ML-r2SCAN gives tetragonal calcium wolframate (I4̄, no. 82) a predicted band gap of 5.5 eV.

ML-r2SCAN predicts that tetragonal Be2 Co1 Ti1 (I4/mmm, no. 139) has a predicted band gap of 0.0 eV.